Ga36.4Y8O33.3N22.2 glass; ML-r²SCAN (remark: a learned potential made the glass); estimated gap with tail states 2.5 eV
amorphous Te43Se57; ML-HSE (remark: a learned potential made the glass); estimated gap without tail states 1.5 eV
S-As-Ge glass (26 at.% As and 8 at.% Ge, balance S); ML-r2SCAN+D3 (remark: a learned potential made the glass); estimated gap without tail states 2.3 eV
Se-Si-Ga glass (12 at.% Si and 6 at.% Ga, balance Se); ML-HSE (remark: a learned potential made the glass); estimated gap without tail states 2.2 eV
Ta-Si-Al-O glass (cation ratio Ta:Si:Al = 43:37:20); ML-HSE (remark: a learned potential made the glass); estimated gap with tail states 4.9 eV
Si-Ta-Al-O glass (cation ratio Si:Ta:Al = 50:45:5); ML-r²SCAN (remark: a learned potential made the glass); estimated gap with tail states 3.9 eV
Se-As-Si glass (41 at.% As and 17 at.% Si, balance Se); ML-HSE (remark: a learned potential made the glass); estimated gap without tail states 2.3 eV
As-Se glass (48 at.% Se, balance As); ML-r2SCAN+D3 (remark: a learned potential made the glass); estimated gap without tail states 1.6 eV